ML estimates for possibly hypothetical materials (not calculations):

Compound, Space group, Case, Method, Remark, Result
CsKZnSn, Ama2, -, ML-HSE06, -, predicted band gap 0.74 eV
Sr4ZrIr2PbO12, P21/c, -, ML-HSE06, -, predicted band gap 0.85 eV
(101)-oriented LiGeSbSe3 surface, Pmn21, from the bulk band edges, ML-r²SCAN+rVV10, -, ionization energy 4.83 eV
palladium titanium boride (Pd2TiB), Imm2, -, ML-r2SCAN, -, formation energy -0.53 eV/atom
tungsten bismuth selenide (W3Bi4Se12), P31m, (10-10) slab, ML-r²SCAN+rVV10, -, surface energy 0.71 J/m2
zirconium tungsten oxide (Zr2W2O7), Fd-3m, -, ML-HSE06, -, predicted band gap 1.48 eV
La0.51Al0.28Si0.12Ta0.09O1.65 glass, -, -, ML-HSE06, a learned potential made the glass, predicted gap with tail states 5.36 eV
Pm-3m NbIr3(111) on Pm-3n Nb3Pt(110), -, -, ML-r²SCAN+rVV10, this method failed a lab check, work of separation 5.44 J/m²
CsAlSeS, Cc, -, ML-r²SCAN+rVV10, -, mean electron effective mass 0.33 m_e
Ca3Be3Sb4As4P4, P2221, -, ML-HSE06, -, predicted band gap 0.64 eV
Co2MnO6, Cmce, -, ML-r²SCAN+U, -, bulk modulus 78 GPa
CaCu2O2, I41/amd, interstitial O, ML-r²SCAN with HSE06 band edges, further charges may be stable, transition level above valence band (0/-1) 1.28 eV